Within ML-r2SCAN+rVV10, VMnPa$_6$CeS$_8$ (P4mm) is found to have a shear modulus of 62 GPa.
Within ML-r2SCAN, Pd$_9$VMg$_2$ (P4/mmm) is found to have a shear modulus of 56 GPa.